Estimated by a model fitted to DFT

[estimated r2SCAN+rVV10] Ta(110)/trigonal La₂O₃(0001) interface (remark: this method failed a lab check: work of separation): work of separation = 1.7 J/m²
[estimated r2SCAN+rVV10] Ti₃AlC(110)/RbHoS₂(101̄4) interface (remark: this method failed a lab check: work of separation): work of separation = 1.88 J/m²
[estimated r2SCAN+rVV10] Au(111) on MoSi-ended Mo3Si(001) (A15 structure) (remark: this method has passed no lab check, and failed one on pairs that react): work of separation = 2.87 J/m²
[estimated r2SCAN+rVV10] P-31c Ti3O(0001) on Pm-3m YZn(110): work of separation = 3.15 J/m²